Estimated by a model fitted to DFT

The first-neighbour pair formed by a single Ga atom replacing Hf and interstitial Cr in Hf0.5Zr0.5O2 in hafnia's polar orthorhombic form, with Hf and Zr in alternate (001) planes was studied in ML-HSE06, where its association energy for Ga_Hf(-1) + Cr_i(-2) → Ga_Hf–Cr_i(-3) equals 0.52 eV.